These calculated values have been blurred a little, so none is exact.

Turning to a TiAl(101)/rutile-structured OsO2(110) stack (remark: this method failed its lab check), the approximate r2SCAN+rVV10 work of separation amounts to about 3.67 J/m².
Note that the approximate r2SCAN (VASP, unrelaxed) shift of the electron barrier for Ga in a void of the film (site 1, with 3 Ti and 5 Ge as neighbours) at a contact of amorphous Ti0.50Ge0.50 on Ge, sample 1 is about -0.1 eV.
Question: For migration of the Sn_{Pt}–V_{Pt} pair in fcc platinum, what is the activation energy of diffusion in approximate r2SCAN? Answer: about 1.85 eV.
Next is B on Ga's site next to a vacancy of N in wurtzite GaN (P63mc), where approximate HSE06 puts the binding energy (positive if they attract) (Fermi level at the conduction band's bottom) at about 0.84 eV.
